ML-r2SCAN+rVV10 predicts that amorphous La₀.₆₁Hf₀.₂₂Sc₀.₁₇O₁.₆₁ (remark: a learned potential made the glass) has a Young's modulus E of 97 GPa.
ML-r2SCAN+rVV10 gives amorphous Ge₄S₅₇Sb₂₅Se₁₄ (remark: a learned potential made the glass) a Young's modulus E of 18 GPa.
ML-r²SCAN gives amorphous B₁₄Fe₆₆Si₁₄W₆ (remark: a learned potential made the glass; the modulus is about 15% above a fully relaxed glass's) a Young's modulus E of 174 GPa.
ML-r2SCAN+rVV10 gives amorphous B₁₀H₃₁P₅₉ (2.250 g/cm3) (remark: a learned potential made the glass) a Young's modulus E of 82 GPa.